ML estimates for real and hypothetical materials (not first-principles results)

Within ML-r2SCAN meta-GGA, Cd$_2$SeTe (P3m1) is found to have a ΔE$_f$ of -0.65 eV/atom. Within ML-r2SCAN+rVV10, YZrP$_2$ (R$\bar{3}$m) is found to have a ΔE$_f$ of -1.71 eV/atom. Within ML-HSE06 hybrid DFT, In$_2$SeS$_5$ (P1) is found to have a ΔE$_f$ of -0.34 eV/atom. Within ML-r2SCAN+U+rVV10, TiAsF$_8$ (Pmna) is found to have a ΔE$_f$ of -2.87 eV/atom.